Estimates from a network trained on simulations (not calculations).

## Bi4Cu3Lu3 (space group I-43d, no. 220), Bi_i center
ML-r2SCAN+rVV10 with HSE06 band edges results
remark: further charges may be stable
(+/0) donor level above the valence band: 0.6 eV

## ferroelectric orthorhombic HfO2, N_O center
ML-DFT-HSE06 results
remark: further charges may be stable
(+/0) donor level above the valence band: 1.8 eV

## Ba5Sb4 (space group Cmce, no. 64), C_Sb center
ML-r2SCAN+rVV10 with HSE06 band edges results
remark: further charges may be stable
(+/0) donor level above the valence band: 0.3 eV

## Ag3Cl3FH2K3 (space group C2/m, no. 12), v_F center
ML-DD-RSH-CAM results
remark: further charges may be stable
(+/0) donor level above the valence band: 3.6 eV

## S3Th (space group P21/m, no. 11), F_S center
ML-DFT-HSE06 results
remark: further charges may be stable
(+/0) donor level above the valence band: 2.3 eV

## HfS2 (space group R-3m), Ta on Hf's site
ML-DFT-HSE06 results
remark: further charges may be stable
(+/0) donor level above the valence band: 1.3 eV

## CsPt2S3 (space group R-3m, no. 166), v_S center
ML-DD-RSH-CAM results
remark: further charges may be stable
(+/0) donor level above the valence band: 0.5 eV

## BAs (space group F-43m), interstitial H
ML-r2SCAN with HSE06 band edges results
remark: further charges may be stable
(+/0) donor level above the valence band: 0.7 eV

## Ag2AlGaS4 (space group I-4, no. 82), Si_Ga center
ML-DFT-HSE06 results
remark: further charges may be stable
(+/0) donor level above the valence band: 2.7 eV

## K2P2O5F2 (space group R32), P vacancy
ML-r2SCAN with HSE06 band edges results
remark: further charges may be stable
(+/0) donor level above the valence band: 2.1 eV

## Al2O6Sr3 (space group I4/mmm, no. 139), v_O center
ML-DD-RSH-CAM results
remark: further charges may be stable
(+/0) donor level above the valence band: 4.5 eV

## BaIn2O7Pr2 (space group P42/mnm, no. 136), Zr_Pr center
ML-DFT-HSE06 results
remark: further charges may be stable; 4f levels left out
(+/0) donor level above the valence band: 4.0 eV